Estimates only: a machine-learned model predicted what each named method would give, and no value below is a calculation or measurement. Some random noise has been added.

System: germanium containing one Pt atom in an interstitial position attached to the S4V complex; functional: ML-predicted HSE06; sequential binding energy (energy with which the preformed neutral cluster holds one further neutral interstitial): 1.4 eV.
We report the ML-predicted HSE06 neutral binding energy (referenced to the two isolated neutral defects, positive if pairing is favoured) for the F_Ge substitutional defect immediately neighbouring substitutional Al on the Ge site in SiGe as 1.60 eV.
With ML-predicted r2SCAN, the film-substrate work of separation (including relaxation, with the impurity remaining on the surface where it is more stable) for W(110) bonded to SiO2(111) (α-cristobalite structure) with Cr impurities at 5.7e14 cm⁻² in between (remark: not checked against measurements) is 1.5 J/m2.
Within ML-predicted r2SCAN, the relaxed adhesion energy (work per area to split the interface, minimized over which surface keeps the impurity) for an interface holding a sheet density of 1.1e15 S atoms per cm² between TiN(001) and NiSi2(110) (fluorite structure) (remark: not checked against measurements) comes to 0.58 J/m².
What does ML-predicted r2SCAN give for the separation energy per unit area (after relaxation, impurity kept on the side that minimizes the energy) of Rh(111)/VN(001) (rock salt structure) with P at 2/3 monolayer coverage between film and substrate (remark: not checked against measurements)? 0.51 J/m².
Method: ML-predicted r2SCAN+rVV10; property: work of adhesion (energy per area to part the interface into relaxed surfaces, leaving the impurity where the energy is lower); structure: In(101) in contact with Al-ended γ-LiAlO2-type LiAlO2(101) across an interface containing B impurities at 6.0e14 cm⁻² (remark: this method failed a lab check: a work of adhesion's change between two substrates); value: 0.9 J/m².
Property: defect-pair binding energy (all species neutral, positive for attraction); system: Au at an interstitial site next to Au occupying one Ge site in germanium; ML-predicted HSE06 value: about 0.8 eV.
ML-predicted r2SCAN dopant segregation energy (positive if the dopant prefers the semiconductor interior to every interface site) for the amorphous Hf0.5Zr0.5O1.45N0.36/Si(001) heterointerface hosting Zn on the Si sublattice (remark: an idealized interface; a learned potential made the glass): about -0.4 eV.
We report the ML-predicted HSE06 pair binding energy for the nearest-neighbour configuration of the Bi_Ge substitutional defect and the Cr_Ge substitutional defect in Ge (Fd-3m) (remark: all defects neutral) as 1.4 eV.
Method: ML-predicted r2SCAN; property: impurity-modified work of separation; structure: the RuAl(110)/Sr-ended orthorhombic perovskite-type SrZrO3(101) stack with 1/4 ML of F between the layers (remark: not checked against measurements); value: 0.7 J/m².
As for B-ended ZrB2(0001) (aluminium diboride structure) coated with La(111), with S at 0.57 monolayer coverage at the boundary (remark: this method has passed no lab check, and failed one on pairs that react), the relaxed work of separation with ML-predicted r2SCAN+rVV10 comes out at about 3.82 J/m2.
Our ML-predicted HSE06 estimate of the overall cluster binding energy (all species neutral, positive when more stable than the fully separated parts) for the dopant-decorated vacancy N3BeV in Si (Fd-3m) is 9.41 eV.
In the case of a single N interstitial at the Ge(001) face beneath a layer of LaGe (remark: an idealized interface), the segregation energy per atom (most stable interface position minus a position inside the semiconductor) from ML-predicted r2SCAN is -3.7 eV.
At the ML-predicted HSE06 level, the neutral complex binding energy for the Bi-on-N substitution next to As occupying one B site in BN (F-43m) is about -1.60 eV.
Our ML-predicted r2SCAN estimate of the segregation energy (minimum dopant energy over interface sites minus its energy within the semiconductor) for amorphous Hf0.7Al0.3O1.59N0.18 on SiGe(001) with Be on the Si sublattice at the interface (remark: an idealized interface; a learned potential made the glass) is -0.6 eV.
ML-predicted HSE06 neutral binding energy (referenced to the two isolated neutral defects, positive if pairing is favoured) for the Cl-on-Ge substitution paired with a single Ge vacancy at nearest-neighbour distance in germanium: 1.8 eV.
In this work, the relaxed work of adhesion for a film of Fe(110) on Hf-ended orthorhombic perovskite-type SrHfO3(010) with O at a dose of 1.4e15 cm^-2 at the interface (remark: this method failed a lab check: a work of adhesion's change between two substrates) at the ML-predicted r2SCAN+rVV10 level is 0.82 J/m².
